## Zr$_{8}$Ga$_{4}$CIn$_{3}$ (space group P-3m1, trigonal)
ML-r²SCAN results
shear modulus: 59 GPa